crystal & symmetry & method & shear modulus G [GPa] \\
\hline
tetragonal Tl4GeSb2Te & I-42m & ML-PBEsol & 12.6 \\